Surrogate-model predictions:

ML-r²SCAN predicts that tetragonal Ga8CoGd2 (P4/mmm, tetragonal) has a plasma frequency of 4.33 eV.
ML-r²SCAN gives tetragonal Zn2Fe5V3 (P4mm, tetragonal) a plasma frequency of 2.77 eV.
ML-r²SCAN gives NbNi4Rh (F-43m) a plasma frequency of 2.96 eV.
ML-r²SCAN gives tetragonal PtPd5Sc8 (I-4, tetragonal) a plasma frequency of 2.15 eV.
ML-r²SCAN gives Y6Mg2Sn (C2/m) a plasma frequency of 1.87 eV.
ML-r²SCAN gives tetragonal Ga4PdAu3Ca2 (P-4m2, tetragonal) a plasma frequency of 5.27 eV.
ML-r²SCAN predicts that tetragonal NZr2Al (P4/mmm, tetragonal) has a plasma frequency of 4.13 eV.
ML-r²SCAN gives monoclinic Pd4Tm2YSi4 (C2/m, monoclinic) a plasma frequency of 3.25 eV.
ML-r²SCAN predicts that trigonal InV2LiTe6 (P31m, trigonal) has a plasma frequency of 1.34 eV.
ML-r²SCAN gives monoclinic Au9Pd2VBa26 (Cm, monoclinic) a plasma frequency of 1.12 eV.
ML-r²SCAN gives trigonal PdCrAs2 (P-3m1, trigonal) a plasma frequency of 4.41 eV.
ML-r²SCAN gives orthorhombic Sn4Mg3Sr3Ge6 (Immm, orthorhombic) a plasma frequency of 3.71 eV.
ML-r²SCAN gives tetragonal Ga5Al2Sc3MgSb3 (P-4m2, tetragonal) a plasma frequency of 4.24 eV.
ML-r²SCAN predicts that orthorhombic Al2Ag3Rb (Cmcm, orthorhombic) has a plasma frequency of 3.19 eV.
ML-r²SCAN predicts that orthorhombic Al8Cu3Ca3 (Immm, orthorhombic) has a plasma frequency of 3.95 eV.
ML-r²SCAN gives triclinic FeBa2GeN (P1, triclinic) a plasma frequency of 0.96 eV.
ML-r²SCAN gives orthorhombic Ag3V4Ba3 (Pmma, orthorhombic) a plasma frequency of 1.74 eV.
ML-r²SCAN predicts that tetragonal AuPt4Fe3 (P4/mmm, tetragonal) has a plasma frequency of 6.17 eV.
ML-r²SCAN predicts that orthorhombic Mo3Al5 (Pmm2, orthorhombic) has a plasma frequency of 3.06 eV.
ML-r²SCAN gives Y2TaP2Pt12Rh2 (P2221) a plasma frequency of 2.75 eV.
ML-r²SCAN predicts that tetragonal SnIr2U2 (P4/mbm, tetragonal) has a plasma frequency of 2.04 eV.
ML-r²SCAN predicts that orthorhombic Rh6Cr5VSc7Y (Pmmm, orthorhombic) has a plasma frequency of 2.45 eV.
ML-r²SCAN predicts that tetragonal Al2Cu2La (P4/nmm, tetragonal) has a plasma frequency of 4.64 eV.
ML-r²SCAN predicts that hexagonal Ga9Zr5La6C4Cl5 (P-6m2, hexagonal) has a plasma frequency of 2.12 eV.